Estimates, from a fitted model

Quick answer: AlPt₄ has a room-temperature ML-estimated point of fusion of 1710 K. Quick answer: SiS₄Ge₂ has a room-temperature ML-estimated volume per atom of 23 Å³ per atom.